Estimates, from a fitted model

# ML-estimated formation enthalpy [eV per atom]; ML-estimated volume per atom [Å³]; ML-estimated thermal conductivity k [W/mK]; ML-estimated shear modulus [GPa]; ML-estimated modulus of compression [GPa]
ClO8RbSi2 -1.66 15.01 1.95 18 29.4
NaS3 -0.56 23.3 1.61 9 15.6
Sr2HfCl8 -2.52 26.3 0.69 13 26.9
BaLiN -0.57 20.0 2.05 19 42.6
K6Zr2O7 -2.53 19.31 2.16 20 45.5
YV0.94P0.06O4 -3.18 13.23 8.7 52 134
Mg3SiS2O11 -2.48 11.35 2.92 50 87
MgWSe4 -0.66 23.3 1.91 19 40.8
MnB12 -0.14 7.18 39.2 220 223
CsCdI3 -1.18 42.2 0.335 6.6 13.7
Pr5O2 -1.75 24.4 8.6 29 61
GdSeCl (space group P4/nmm) -2.32 24.5 1.41 28 62
BaCl2H12O6 -1.31 11.14 1.32 10 22.3
Dy2MoO5 -3.23 13.15 3.29 73 158
Sc5Bi3 -0.76 24.2 2.11 37 70
NCl3 0.09 25.0 1.58 4.4 6.8
K2TiPBr9 -1.24 32.9 0.478 5.1 10.2
TiAl2Ga4 -0.28 16.58 26.0 52 91
SnAs2Se4 -0.26 24.5 0.85 22 37.4
SSi -0.59 21.6 10.3 21 28.2
LaSi9Pd3 -0.43 16.58 15.1 51 128
LiGaH4 -0.14 11.98 3.40 7.5 10.0
Cs2RbTbCl6 -2.48 36.3 0.68 8 16.9
ScSi6Ni8 -0.61 12.19 15.1 80 179